| formula | space group | theory | result |
|---|---|---|---|
| Li₄Cd₂Ge₂Sb₂S₁₁ | I222 | ML-r2SCAN | electronic part of the relative permittivity at the r²SCAN level 5.74 |
| Ca₂NbO₃N | Cmc2₁ | ML-HSE06 | ε∞ 4.12 |